A fitted model's guesses for real and hypothetical materials (not first-principles results).

Al₃ScN₄ [Cm, no. 8], Cu_{N} / ML-r2SCAN with HSE06 band edges (remark: further charges may be stable) / (0/-) charge transition level above the VBM 3.3 eV
PdKIO₆ [P312, no. 149] / ML-r2SCAN meta-GGA / hole effective mass m_p* 8 m_e
4H-SiC with an a-Mg₀.₈Tb₀.₂O₁.₁ overlayer / ML-r2SCAN with hybrid band edges (remark: a learned potential made the glass; this method failed a lab check; 4f levels left out) / conduction band discontinuity (barrier for electrons) -0.1 eV
ReCr₇N₁₆ [P-6m2, no. 187] / ML-r2SCAN meta-GGA / G 245 GPa